Compound	Space group	Theory	m_h* [m0]
BaVO5SeF	#61	ML-r2SCAN meta-GGA	5.6
Ga2SiS	#122	ML-r2SCAN meta-GGA	0.65
β-tetraphosphorus trisulfide diiodide	-	ML-r2SCAN+rVV10	2.61
OsIn2Na2Cs6Cl18	#225	ML-r2SCAN+rVV10	8.1
Mg3Cs6F14	#127	ML-r2SCAN meta-GGA	8.1
KNb(PO4)2	C2/c	ML-r2SCAN meta-GGA	7.1
RhAlMg14O16	#47	ML-r2SCAN+U	3.3
PaNpBaS6	#162	ML-r2SCAN+rVV10	3.8
Bi2TlCl7	#190	ML-r2SCAN+rVV10	2.65
Mo2SrTeO8	#161	ML-r2SCAN meta-GGA	5.4
KBeInF4	P21/m	ML-r2SCAN meta-GGA	1.29
AlCdLa3S7	#173	ML-r2SCAN meta-GGA	1.57